Within ML-r2SCAN+rVV10, a-Nb53C31H16 (ρ = 2.448 g/cm³) (remark: a learned potential made the glass) is found to have a ΔE_form of -0.1 eV per atom.
Within ML-r2SCAN, a-Fe46P30Si17B7 (remark: a learned potential made the glass) is found to have a ΔE_form of -0.1 eV per atom.
Within ML-r2SCAN, Co89Al11 metallic glass (remark: a learned potential made the glass) is found to have a ΔE_form of 0.0 eV per atom.
Within ML-r2SCAN, a-Co79N21 (remark: a learned potential made the glass) is found to have a ΔE_form of 0.2 eV per atom.
a-Si0.71Zr0.17Ca0.12O1.69N0.13 was studied in ML-r2SCAN+rVV10 (remark: a learned potential made the glass), where its ΔE_form equals -3.0 eV per atom.
a-W0.53Zr0.47O2.17N0.24 was studied in ML-r2SCAN+rVV10 (remark: a learned potential made the glass), where its ΔE_form equals -2.7 eV per atom.
amorphous Cu73Si16Ti11 oxide was studied in ML-r2SCAN+rVV10 (remark: a learned potential made the glass), where its ΔE_form equals -1.8 eV per atom.
Within ML-r2SCAN+rVV10, amorphous Ge11Se40S44Te5 (remark: a learned potential made the glass) is found to have a ΔE_form of 0.0 eV per atom.
amorphous Ge5P51Te44 was studied in ML-r2SCAN+rVV10 (remark: a learned potential made the glass), where its ΔE_form equals 0.2 eV per atom.
a-GeO2-Al2O3-SnO2 (37.1 mol% SnO2 and 19.8 mol% Al2O3, balance GeO2) was studied in ML-r2SCAN+rVV10 (remark: a learned potential made the glass), where its ΔE_form equals -2.1 eV per atom.
Within ML-r2SCAN+rVV10, a-SiO2-B2O3-MgO (25.8 mol% B2O3 and 15.1 mol% MgO, balance SiO2) (remark: a learned potential made the glass) is found to have a ΔE_form of -2.8 eV per atom.
Fe68B19Co13 metallic glass was studied in ML-r2SCAN (remark: a learned potential made the glass), where its ΔE_form equals 0.0 eV per atom.
Within ML-r2SCAN+rVV10, amorphous B58Si26Ta16 oxide (remark: a learned potential made the glass) is found to have a ΔE_form of -2.7 eV per atom.
a-GeO2-SnO2-ZnO (34 mol% SnO2 and 22 mol% ZnO, balance GeO2) was studied in ML-r2SCAN+rVV10 (remark: a learned potential made the glass), where its ΔE_form equals -1.7 eV per atom.
amorphous Si76Zr24 oxynitride with 9% N was studied in ML-r2SCAN+rVV10 (remark: a learned potential made the glass), where its ΔE_form equals -2.9 eV per atom.
a-PbO-TiO2-Bi2O3 (28.7 mol% TiO2 and 10.5 mol% Bi2O3, balance PbO) was studied in ML-r2SCAN+rVV10 (remark: a learned potential made the glass), where its ΔE_form equals -1.9 eV per atom.
Fe54P23Co15B8 metallic glass was studied in ML-r2SCAN (remark: a learned potential made the glass), where its ΔE_form equals -0.1 eV per atom.
amorphous Fe42Mo58 was studied in ML-r2SCAN (remark: a learned potential made the glass), where its ΔE_form equals 0.3 eV per atom.
amorphous Sb24P5Te71 was studied in ML-r2SCAN+rVV10 (remark: a learned potential made the glass), where its ΔE_form equals 0.1 eV per atom.
Within ML-r2SCAN+rVV10, a-Si70C16Ta14 (ρ = 2.342 g/cm³) (remark: a learned potential made the glass) is found to have a ΔE_form of 0.2 eV per atom.
amorphous Co67B14P8Ti11 was studied in ML-r2SCAN (remark: a learned potential made the glass), where its ΔE_form equals -0.1 eV per atom.
Fe47Co28Zr17B8 metallic glass was studied in ML-r2SCAN (remark: a learned potential made the glass), where its ΔE_form equals 0.0 eV per atom.
a-TiO2-Ga2O3-SnO2 (25.1 mol% SnO2 and 14.3 mol% Ga2O3, balance TiO2) was studied in ML-r2SCAN+rVV10 (remark: a learned potential made the glass), where its ΔE_form equals -2.7 eV per atom.
Within ML-r2SCAN+rVV10, a-Te50Sb26Ge15S9 (remark: a learned potential made the glass) is found to have a ΔE_form of 0.0 eV per atom.